* C2Mo2V (#63): ML-DFT (r2SCAN) elastic shear modulus 149 GPa
* InNa3Se6Tm2 (#44): ML-r2SCAN+rVV10 elastic shear modulus 28.2 GPa